Learned estimates of DFT results for materials that may not exist:

When Tm3Zn8In3Ni4Pd4 (space group No. 146) is calculated with ML-r2SCAN, the interband contribution to ε2 at 3 eV is 11.3.

We ran ML-r2SCAN on Ni3(AsO4)2 (space group R-3m) and found that its Frohlich constant for electrons is 1.15.

We ran ML-r2SCAN on a neutral Sn vacancy in TiSnSi (space group Fdd2) (Sn-rich) and found that its total moment difference (final − initial) is -0.01 μ_B.

When In3AlP4 (space group No. 121) is calculated with ML-r2SCAN, the Fröhlich coupling constant α for holes is 0.36.